Surrogate-model predictions

compound & method & remark & work of separation [J/m²] \\
\hline
Pm-3m TiIr3(111) on I-42d CuBSe2(103) & ML-predicted r2SCAN+rVV10 & this method failed a lab check: work of separation & 1.85 \\
hexagonal ZrNi$_{3}$ (10$\bar{1}$0)/cubic CoGa (110) stack & ML-predicted r2SCAN+rVV10 & - & 3.75 \\
Pm-3m NbRh3(100) on I-42m Cu2CdSiTe4(001) & ML-predicted r2SCAN+rVV10 & this method failed a lab check: work of separation & 2.47 \\
cubic YPd$_{3}$ (100)/trigonal Nd$_{2}$O$_{2}$Se (01$\bar{1}$1) stack & ML-predicted r2SCAN+rVV10 & this method failed a lab check: work of separation & 1.45 \\